OTe (Pm, No. 6)
functional: ML-r2SCAN+rVV10
shear modulus: 17.5 GPa

In0.1875Al0.6875Ga0.125N/AlGaN (Al content 43.75%), (0001) orientation, at the in-plane lattice constant of GaN
functional: ML-HSE06 + spin-orbit coupling
remark: this method failed a lab check
conduction-band edge of Al0.4375Ga0.5625N above that of In0.1875Al0.6875Ga0.125N: 0.28 eV